formula  space group  theory  remark  result
junction between Hg0.375Cd0.625Se0.625Te0.375 and cadmium telluride, (001) orientation, at the in-plane lattice constant of CdTe  -  ML-HSE06 + spin-orbit coupling  this method failed a lab check  ΔE_v (Hg0.375Cd0.625Se0.625Te0.375 relative to CdTe) 0.02 eV
Nb0.8Si0.2O2.4 deposited on germanium  -  ML-r2SCAN with hybrid band edges  a learned potential made the glass; this method failed a lab check  electron injection barrier 1.17 eV
Y4Se3O2  No. 12  ML-r²SCAN  -  E_form -2.69 eV atom⁻¹
a-As21Ge9S10Te60  -  ML-r2SCAN+D3  a learned potential made the glass  estimated band gap E_g excluding band-tail states 1.07 eV